These calculated values have been blurred a little, so none is exact

2H-WS2 [P63/mmc], nitrogen in place of one sulfur atom next to niobium replacing a tungsten atom; approximate HSE06; binding energy for N_S(0) + Nb_W(-1) → N_S–Nb_W(-1): -0.06 eV
α-Al2O3, Ga_Al substitutional defect paired with one Hf atom in place of a host Al atom at nearest-neighbour distance; approximate HSE06; Fermi-level-dependent binding energy at the valence band's top: -0.16 eV
orthorhombic Si2N2O, complex of B in place of one Si atom and substitutional O on the N sublattice; approximate HSE06; stabilization energy of the pair in B_Si(0) + O_N(+1) → B_Si–O_N(+1): 1.22 eV
zinc-blende CdTe [F-43m], F_Te-V_Cd pair; approximate HSE06; neutral-state association energy: 1.87 eV
hafnon, HfSiO4, 1NN complex of N at a site normally held by O with substitutional B on the Si site; approximate HSE06 (remark: B_Si–N_O(+4) has rearranged away from the named sites; N_O(+5) may not be converged; the host may rearrange around N_O(+5)); binding energy when E_F lies at the valence band's top: 2.95 eV
4H-SiC [P63mc], complex of substitutional scandium on the silicon sublattice and silicon substituting for carbon; approximate HSE06; charge-conserving binding energy for Sc_Si(0) + Si_C(+1) → Sc_Si–Si_C(+1): 1.25 eV
wurtzite ZnO [P63mc], nearest-neighbour configuration of Ga on the Zn sublattice and substitutional Sn on the Zn site; approximate HSE06; complex binding energy with E_F at mid-gap: -0.98 eV
baddeleyite-type HfO2, La at a site normally held by Hf adjacent to one Ta atom in place of a host Hf atom; approximate HSE06; association energy for La_Hf(-1) + Ta_Hf(0) → La_Hf–Ta_Hf(-1): 0.2 eV
wurtzite GaN, interstitial F next to interstitial F; approximate HSE06 (remark: the host may rearrange around F_i–F_i(0); F_i can rearrange into a lower defect); binding energy, neutral complex from neutral partners: 2.6 eV
InGaZnO4 [P2/m], Mg on the Zn sublattice adjacent to the Sn-on-In substitution, an ordered alloy; approximate HSE06; binding energy with pair and constituents neutral: 0.26 eV
β-Ga2O3, one Fe atom in place of a host Ga atom directly beside the Ge-on-Ga substitution; approximate HSE06; neutral-state association energy: 0.64 eV
quartz-type GeO2, one P atom in place of a host Ge atom and Si at a site normally held by Ge on neighbouring sites; approximate HSE06; binding energy for all-neutral constituents: 0.24 eV
cubic Y2O3, 1NN complex of a single Hf atom replacing Y with a vacancy left by a missing O atom; approximate HSE06; binding energy (positive if they attract) (Hf_Y(-1) + v_O(-1) → Hf_Y–v_O(-2)): 0.37 eV
hexagonal La2O3 [P-3m1], Ge substituting for La with a single Ge atom replacing La as its nearest neighbour; approximate HSE06 (remark: some electrons of Ge_La–Ge_La(-4) may be the host's own; Ge_La–Ge_La(-4) may not be converged; the host may rearrange around Ge_La–Ge_La(-4)); pair binding energy (Ge_La(-3) + Ge_La(-1) → Ge_La–Ge_La(-4)): 0.11 eV
low quartz (SiO2), complex of a zirconium atom occupying a silicon site and a copper atom at an interstitial site; approximate HSE06; energy gain upon Zr_Si(0) + Cu_i(+1) → Zr_Si–Cu_i(+1): 0.51 eV
HfZrO4 [Pc], interstitial H next to interstitial O, an ordered alloy; approximate HSE06; binding energy (positive if they attract) (H_i(+1) + O_i(+1) → H_i–O_i(+2)): 0.08 eV
ZnTe [F-43m], 1NN complex of Cl at a site normally held by Te with Cl at a site normally held by Te; approximate HSE06 (remark: the host may rearrange around Cl_Te–Cl_Te(-2); the host may rearrange around Cl_Te(-1)); binding energy (positive if they attract) (Cl_Te(-1) + Cl_Te(-1) → Cl_Te–Cl_Te(-2)): 0.31 eV
monoclinic ZrO2 [P21/c], Nb_Zr substitutional defect directly beside Si at a site normally held by Zr; approximate HSE06; pair binding energy at total charge +1: 0.78 eV
silicon, complex of Al replacing a Si atom and Pt in place of one Si atom; approximate HSE06; binding energy (positive if they attract) (Fermi level at the conduction band's bottom): 0.39 eV
CaF2 [Fm-3m], complex of Na at a Ca site and the F vacancy; approximate HSE06; binding energy (positive if they attract) (Na_Ca(-1) + v_F(+1) → Na_Ca–v_F(0)): 0.46 eV
rhombohedral LaAlO3 [R-3c], vacant La site beside a Hf_Al substitution; approximate HSE06 (remark: the host may rearrange around Hf_Al–v_La(+2); a lower state of Hf_Al–v_La(+2) may be missing); fixed-charge binding energy (q = +2): 0.94 eV
ZB InP, complex of the Cd_In substitutional defect and Cd on the In sublattice at nearest-neighbour separation; approximate HSE06; equilibrium binding energy at mid-gap: 0.03 eV
wurtzite AlN, V_Al-V_N pair; approximate HSE06 (remark: v_Al can rearrange into a lower defect); binding energy, neutral complex from neutral partners: 4.89 eV
diamond-cubic Ge [Fd-3m], complex of an extra O atom between lattice sites and O at an interstitial site at nearest-neighbour separation; approximate HSE06; binding energy (attraction positive) for O_i(0) + O_i(0) → O_i–O_i(0): 0.72 eV
bixbyite In2O3 [Ia-3], single Ga atom replacing In and the C_O substitutional defect side by side; approximate HSE06; pair binding energy for a Fermi level at the conduction band's bottom: 0.77 eV
zinc-blende GaAs, nearest-neighbor pair of Mg in place of one Ga atom and Cu at a Ga site; approximate HSE06; binding energy of the -1 complex: -0.15 eV
2H-WSe2 [P63/mmc], Cl substituting for Se in the first coordination shell of Mo at a site normally held by W; approximate HSE06; binding energy (positive if they attract) (Fermi level at the valence band's top): 0.08 eV
2H-MoS2 [P63/mmc], Ti occupying one Mo site with one P atom in place of a host S atom as its nearest neighbour; approximate HSE06 (remark: P_S–Ti_Mo(-3) may not be converged); energy released by the reaction P_S(-1) + Ti_Mo(-2) → P_S–Ti_Mo(-3): -1.62 eV
litharge-type SnO, In on Sn's site next to In on Sn's site; approximate HSE06; binding energy of the 0 complex: 0.64 eV